These calculated values have been blurred a little, so none is exact

crystal; space group; case; functional; remark; result
monoclinic HfO2; -; S substituting for O and S at a site normally held by O on neighbouring sites; approximate HSE06; a level of S_O–S_O may be missing; fixed-charge binding energy (q = 0) 0.64 eV
α-quartz SiO2; P3221; boron in place of one silicon atom paired with carbon on the oxygen site; approximate HSE06; "B_Si–C_O(+3) may not be converged; the host may rearrange around B_Si–C_O(+3)"; ε(+3/+1) − E_V 1.17 eV